Estimates for ideal, clean interfaces

{"compound": "hexagonal MgB2 (0001)/cubic ZrB12 (111) stack", "method": "ML-estimated r²SCAN+rVV10", "work of separation [J/m²]": 5.39}
{"compound": "cubic Yb (100)/rock-salt LiF (100) stack", "method": "ML-estimated r²SCAN+rVV10", "remark": "this method failed a lab check: work of separation", "work of separation [J/m²]": 0.38}